Approximate values from a learned model for possibly hypothetical materials (not first-principles results)

Calculations on Im-3m Mo(111) on Pm-3m NdB6(111) with ML-r2SCAN+rVV10 (remark: this method failed a lab check) yield a work of interfacial separation of 2.9 J/m².

Calculations on Pm-3n W(100) on C2/c SrSiO3(100), fit 2 with ML-r2SCAN+rVV10 (remark: this method failed a lab check) yield a work of interfacial separation of 1.3 J/m².

Calculations on Fm-3m TbTe(100) on Im-3m W(110) with ML-r2SCAN+rVV10 (remark: this method failed a lab check) yield a work of interfacial separation of 2.2 J/m².

With ML-r2SCAN+rVV10, we obtain for cubic CdTe(110) with a cubic BeS(100) overlayer (remark: this method failed a lab check) a work of interfacial separation of 0.4 J/m².

Calculations on tetragonal Pt2Si(112) with a hexagonal Tc(0001) overlayer with ML-r2SCAN+rVV10 (remark: this method failed a lab check) yield a work of interfacial separation of 4.2 J/m².

Calculations on orthorhombic PtSi(011) with a monoclinic NbSb2(20-1) overlayer, coincidence cell 4 with ML-r2SCAN+rVV10 (remark: this method failed a lab check) yield a work of interfacial separation of 1.6 J/m².

With ML-r2SCAN+rVV10, we obtain for tetragonal Ta5Si3(101) with a hexagonal TaS2(0001) overlayer (remark: this method failed a lab check) a work of interfacial separation of 2.3 J/m².

With ML-r2SCAN+rVV10, we obtain for F-43m ScPtSb(100) on Imma BaAg2(011) (remark: this method failed a lab check) a work of interfacial separation of 1.4 J/m².

With ML-r2SCAN+rVV10, we obtain for Fd-3m ZrMo2(111) on P3m1 CuScS2(11-20) (remark: this method failed a lab check) a work of interfacial separation of 2.7 J/m².

With ML-r2SCAN+rVV10, we obtain for tetragonal NbO2(100) with a cubic PbSe(110) overlayer (remark: this method failed a lab check) a work of interfacial separation of 0.7 J/m².

With ML-r2SCAN+rVV10, we obtain for corundum-type Mg4Nb2O9(0001) with a cubic CeO2(111) overlayer (remark: this method failed a lab check) a work of interfacial separation of 1.0 J/m².

Calculations on orthorhombic AlInN2(010) [wurtzite (10-10)] with a tetragonal MgAs4(101) overlayer with ML-r2SCAN+rVV10 (remark: this method failed a lab check) yield a work of interfacial separation of 1.4 J/m².

Calculations on tetragonal BaTiO3(100) with a tetragonal Ca2ZnN2(001) overlayer with ML-r2SCAN+rVV10 (remark: this method failed a lab check) yield a work of interfacial separation of 2.4 J/m².

With ML-r2SCAN+rVV10, we obtain for Pnma Ni2Si(001) on P63/mmc K3Sb(0001) (remark: this method failed a lab check) a work of interfacial separation of 1.0 J/m².

With ML-r2SCAN+rVV10, we obtain for monoclinic Ga2O3(100) with a 3C-Ag(100) overlayer, coincidence cell 2 (remark: this method failed a lab check) a work of interfacial separation of 0.7 J/m².

With ML-r2SCAN+rVV10, we obtain for distorted antiperovskite Ca3AsN(100) with a cubic TiN(100) overlayer (remark: this method failed a lab check) a work of interfacial separation of 0.8 J/m².